Calculated results with some random noise added

baddeleyite-type HfO2, complex formed by Mg substituting for Hf and a Li interstitial
functional: approximate HSE06 hybrid DFT
association energy (Mg_Hf⁻² + Li_i⁺¹ → (Mg_Hf–Li_i)⁻¹, energy released on pairing): 1.23 eV